Predictions of a model fitted to DFT for materials that may not exist (not simulated directly):

I₂SSr₂ [R-3m, rhombohedral] by ML-r2SCAN+rVV10 → hole effective mass m_h* 1.3 m₀
CaO₁₂Sr₃Ti₄ [Pm, monoclinic] by ML-DFT (r2SCAN) → hole effective mass m_h* 2.4 m₀
BiO₈S₂U [P6₃/mmc, hexagonal] by ML-r2SCAN+U → hole effective mass m_h* 23 m₀
Ca₄F₃₀Ge₄SnTi [R-3, rhombohedral] by ML-DFT (r2SCAN) → hole effective mass m_h* 19 m₀
Na₅O₆Tc [C2/m, monoclinic] by ML-DFT (r2SCAN) → hole effective mass m_h* 8 m₀
ordered Si₀.₂₅Sn₀.₂₅Ge₀.₅ [I-43m, cubic] by ML-DFT (r2SCAN) → hole effective mass m_h* 0.27 m₀
H₃RbS [Pmc2₁, orthorhombic] by ML-r2SCAN+rVV10 → hole effective mass m_h* 2.2 m₀
CH₇CuO₉ [C2/c, monoclinic] by ML-r2SCAN+rVV10 → hole effective mass m_h* 13 m₀
PdMn2O2(KO4)2 [P21/c] by ML-DFT (r2SCAN) → hole effective mass m_h* 14 m₀
Al₆La₇Np₃O₃₉P₆ [P-1, triclinic] by ML-DFT (r2SCAN) → hole effective mass m_h* 48 m₀
Cu₂GaO₄Rh [P-3m1, trigonal] by ML-DFT (r2SCAN) → hole effective mass m_h* 4 m₀
Ca₂F₈MnPb [P-1, triclinic] by ML-DFT (r2SCAN) → hole effective mass m_h* 12 m₀
Na3Pr2YO6 [C2/c] by ML-r2SCAN+rVV10 → hole effective mass m_h* 3 m₀
Br₈Se₇Y₂ [P-1, triclinic] by ML-r2SCAN+rVV10 → hole effective mass m_h* 4 m₀
Ba2CoNpO6 [Fm-3m] by ML-r2SCAN+U → hole effective mass m_h* 5 m₀
BaSrTiF6 [P21] by ML-r2SCAN+U → hole effective mass m_h* 29 m₀
Br₄H₂₀N₂NiO₁₀ [P2₁/c, monoclinic] by ML-r2SCAN+rVV10 → hole effective mass m_h* 8 m₀
N₃NpSr₂ [Cmc2₁, orthorhombic] by ML-DFT (r2SCAN) → hole effective mass m_h* 2.8 m₀
C7H7AlN2O [P21/c] by ML-r2SCAN+rVV10 → hole effective mass m_h* 5 m₀
SrSc2Hf4S12 [C2/m] by ML-r2SCAN, averaged at 300 K, over all directions → direction-averaged hole mass 0.9 m₀
CdO₄Y₂ [Cmce, orthorhombic] by ML-HSE06 with spin-orbit coupling where it matters, averaged at 300 K, over all directions → HSE06 mean hole effective mass m_h* 1.5 m₀
BaF₆Zn₂ [P4₂/mnm, tetragonal] by ML-DFT (r2SCAN) → hole effective mass m_h* 2.8 m₀
KGaRh4O8 [F-43m] by ML-DFT (r2SCAN) → hole effective mass m_h* 6 m₀
CuMgO₆V₂ [Amm2, orthorhombic] by ML-r2SCAN+U → hole effective mass m_h* 7 m₀